# Output of a DFT surrogate for materials that may not exist (not calculations)

Calculations on the interface of LaY0.75Al0.25O3 with PbHfO3, strained to LaScO3 (001) with an ML model of a dielectric-dependent hybrid with spin–orbit coupling (remark: this method failed a lab check) yield a conduction band offset ΔEc (positive if lower in LaAl0.25Y0.75O3) of -2.64 eV.
With an ML model of a dielectric-dependent hybrid with spin–orbit coupling, we obtain for β-Ga2O3/β-Al1.5Ga0.5O3 on β-Al0.75Ga1.25O3(−201) (remark: this method failed a lab check) a conduction band offset ΔEc (positive if lower in β-Ga2O3) of 1.26 eV.
With an ML model of a dielectric-dependent hybrid with spin–orbit coupling, we obtain for the interface of β-Ga1.75In0.25O3 with β-Ga0.75Al1.25O3, strained to β-Al0.75Ga1.25O3 (−201) (remark: this method failed a lab check) a conduction band offset ΔEc (positive if lower in β-In0.25Ga1.75O3) of 1.17 eV.
With an ML model of a dielectric-dependent hybrid with spin–orbit coupling, we obtain for the interface of KSb0.75Ta0.25O3 with Ag0.5K0.5TaO3, strained to GdScO3 (001) (remark: this method failed a lab check) a conduction band offset ΔEc (positive if lower in KTa0.25Sb0.75O3) of 1.10 eV.